Estimates for ideal, clean interfaces

ML-r2SCAN+rVV10 run on In2O3(0001) (corundum structure) covered by Au(001) (remark: this method failed a lab check: a work of adhesion's change between two substrates) finished: work of separation = 1.13 J/m²
ML-r2SCAN+rVV10 run on I4/mmm BaO2(001) on P-6m2 GaSe(0001) finished: work of separation = 0.31 J/m²
ML-r2SCAN+rVV10 run on Fd-3m LaRh2(111)/P-1 CaGe2O5(010) interface (remark: this method failed a lab check: work of separation) finished: work of separation = 1.4 J/m²
ML-r2SCAN+rVV10 run on R-3 La4Ti3O12(10-14)/P4/nmm SnO(001) interface finished: work of separation = 0.38 J/m²